Machine-learning estimates, not calculations

1. LuRh2(111) (Fd-3m)/In4Te3(010) (Pnnm) junction: estimated r2SCAN+rVV10 (remark: this method failed a lab check: work of separation) ideal work of separation (W_sep) 1.31 J/m2
2. I4/m Ti5Te4(110) on P63/mmc Nd(0001): estimated r2SCAN+rVV10 ideal work of separation (W_sep) 1.51 J/m2